Approximate values from a learned model for real and hypothetical materials.

With ML-r2SCAN, we obtain for Sn9MoW2O18 (R-3) a static permittivity of 31.2.
With ML-r2SCAN, we obtain for a (101)-oriented Na<sub>3</sub>Sc<sub>8</sub>N<sub>12</sub> surface (C2/m) a surface energy of 0.87 J/m2.
Calculations on BaTi0.5Ge0.5O3/LaGa0.5Sc0.5O3 on SrTiO3(001) with an ML model of a dielectric-dependent hybrid + spin-orbit coupling (remark: this method failed a lab check) yield a hole barrier from the first layer into the second of 0.07 eV.
Calculations on the cubic LiZn(100)/monoclinic B<sub>4</sub>C(010) interface with ML-r2SCAN+rVV10 with HSE06 band edges (remark: this method failed a lab check) yield an electron barrier of 2.24 eV.
Calculations on non-crystalline (Bi<sub>2</sub>O<sub>3</sub>)<sub>0.66</sub>(In<sub>2</sub>O<sub>3</sub>)<sub>0.226</sub>(TeO<sub>2</sub>)<sub>0.113</sub> with ML-r2SCAN+rVV10 (remark: a learned potential made the glass) yield a formation energy of -1.40 eV/atom.
Calculations on a (0001)-oriented Ta<sub>2</sub>PtS<sub>6</sub> surface (P-3m1) with ML-RPBE yield an adsorption energy of CH3 by RPBE of 0.98 eV.
Calculations on Sr<sub>2</sub>ZnP<sub>2</sub> (P6<sub>3</sub>/mmc) with ML-r2SCAN yield an energy of formation of -1.09 eV/atom.
Calculations on a (010)-oriented SrGa<sub>4</sub>Te<sub>7</sub> surface (Pc) with ML-r2SCAN yield a surface energy of 0.29 J/m2.
With ML-r2SCAN, we obtain for the Bi<sub>3</sub>Ga/a-Al<sub>2</sub>O<sub>3</sub> interface (remark: a learned potential made the glass) a unrelaxed work of separation of 0.30 J/m².
With ML-HSE06 + spin-orbit coupling, we obtain for the interface of Si<sub>1−x</sub>Ge<sub>x</sub> (x = 0.96875) with In<sub>x</sub>Ga<sub>1−x</sub>Sb (x = 0.0625) grown on AlAs<sub>0.5</sub>Sb<sub>0.5</sub>(110) (remark: this method failed a lab check) an electron barrier from the first layer into the second of 0.66 eV.
Calculations on LaLuMgIn (P4mm) with ML-r2SCAN, quasi-harmonic to first order yield a mean linear thermal expansion at 300 K by r2SCAN of 13.2 10⁻⁶/K.
With ML-r2SCAN, we obtain for RbMgBe<sub>3</sub>F<sub>9</sub> (P-6c2) a static permittivity of 4.44.
With ML-r2SCAN+D4, we obtain for YBr<sub>3</sub> (R-3) (remark: without LO-TO splitting) a top optical phonon of 218 cm-1.
Calculations on CsAg2Se2 (P4/mmm) with ML-PBEsol yield a bulk modulus of 29.6 GPa.
With ML-r2SCAN, we obtain for CuPt2Rh8Ir (P-3) a shear modulus of 130 GPa.
With ML-r2SCAN, we obtain for MnLa<sub>2</sub>C<sub>2</sub> (#139) a bulk modulus of 86 GPa.
Calculations on Si on Se's site in K3LiTh2Se6 (C2/m) with an ML model of the study of a defect (r2SCAN, against HSE06's band edges) (remark: further charges may be stable) yield a defect's formation energy in mid-gap, under the growth that favours it of 2.73 eV.
With ML-r2SCAN+rVV10 with HSE06 band edges, we obtain for the Pd(100)/MoS<sub>2</sub> monolayer junction (remark: this method failed a lab check) an electron barrier of 0.94 eV.
Calculations on the crystalline Hf<sub>3</sub>Tl/a-HfO<sub>2</sub> interface with ML-r2SCAN (remark: a learned potential made the glass) yield a unrelaxed work of separation of 3.64 J/m².
With ML-r2SCAN+rVV10 with HSE06 band edges, we obtain for the Sc(0001)–Ti-terminated PbTiO<sub>3</sub>(100) interface an electron barrier of 0.21 eV.
Calculations on Al<sub>13</sub>Fe<sub>3</sub>Cu<sub>11</sub>Si<sub>2</sub> (P4/mmm) with ML-r2SCAN yield a predicted band gap of 0.00 eV.
Calculations on a (011)-oriented RbSnGeSiP<sub>3</sub> surface (Pnma) (from the bulk band edges) with ML-HSE06 yield an ionization energy of 3.99 eV.
With ML-r2SCAN+rVV10, we obtain for K<sub>3</sub>Sc<sub>3</sub>PaSi<sub>3</sub>S<sub>15</sub> (C2/m) a hole mass of 17.7 m_e.
Calculations on the (112) surface of Pd2HfSi (Cmcm) with ML-r2SCAN yield a work function of 4.49 eV.